Estimated by a model fitted to DFT

V2AlC(0001) on top of Bi2Ir2O7(111)
functional: surrogate r2SCAN+rVV10
interface separation energy: 4.67 J/m2